Output of a DFT surrogate for real and hypothetical materials (not simulated directly).

tetragonal HgGa2S4 (mercury thiogallate) (I-4, no. 82), evaluated at temperature T = 300 K by ML-DFT-r2SCAN → isochoric heat capacity 1.62 MJ/(m³ K)